Properties predicted by machine learning (not simulated directly).

Formula; Space group; Theory; Estimated E_gap [eV]
Y6Hf10MnN20; #123; ML-HSE; 0.5